Estimated by a model fitted to DFT

Pm-3m TmAu(100) on R-3m PdCoO2(0001) / estimated r2SCAN+rVV10 / work of separation 5.49 J/m²
Mo5Si3(100) [I4/mcm]/PtS(101) [P4_2/mmc] / estimated r2SCAN+rVV10 (remark: this method failed a lab check: work of separation) / work of separation 2.62 J/m²
Cu6Sn5(001) [C2/c]/SrTiO3(100) [Pm-3m] / estimated r2SCAN+rVV10 (remark: this method failed a lab check: work of separation) / work of separation 0.87 J/m²
PrCd(100) [Pm-3m]/ScB12(111) [Fm-3m] / estimated r2SCAN+rVV10 / work of separation 4 J/m²
LuRh2(110) [Fd-3m]/ZrGe2(010) [Cmcm] / estimated r2SCAN+rVV10 / work of separation 3.82 J/m²
Sc-terminated ScB2(11−21)–Au(001) interface / estimated r2SCAN+rVV10 (remark: this method has passed no lab check, and failed one on pairs that react) / work of separation 2.73 J/m²
K(110) [Im-3m]/Sr3V2O8(01-15) [R-3m] / estimated r2SCAN+rVV10 (remark: this method failed a lab check: work of separation) / work of separation 0.61 J/m²
PtSn(10-10) [P6_3/mmc]/Ti3SiC2(0001) [P6_3/mmc] / estimated r2SCAN+rVV10 / work of separation 3.49 J/m²
ThO2(110) [Fm-3m]/Ca3SiO(001) [Pnma] / estimated r2SCAN+rVV10 / work of separation 1.54 J/m²
ZnIn2Se4(100) [I-4]/NdSF(001) [P4/nmm] / estimated r2SCAN+rVV10 / work of separation 0.3 J/m²
La(111) on TaN(10−11) (ε-TaN structure) / estimated r2SCAN+rVV10 (remark: this method has passed no lab check, and failed one on pairs that react) / work of separation 2.97 J/m²
Ca(111) [Fm-3m]/ScTe(10-10) [P6_3/mmc] / estimated r2SCAN+rVV10 / work of separation 0.9 J/m²
V2AlC(0001) [P6_3/mmc]/ScPt3(111) [Pm-3m] / estimated r2SCAN+rVV10 / work of separation 5.6 J/m²
NdTe(100) [Fm-3m]/BaCu2O2(001) [I4_1/amd] / estimated r2SCAN+rVV10 (remark: this method failed a lab check: work of separation) / work of separation 1.4 J/m²
R-3m PdCoO2(0001) on Fm-3m Fe3Si(111) / estimated r2SCAN+rVV10 / work of separation 4.69 J/m²
SnTe(110) [Fm-3m]/MgF2(110) [P4_2/mnm] / estimated r2SCAN+rVV10 / work of separation 0.39 J/m²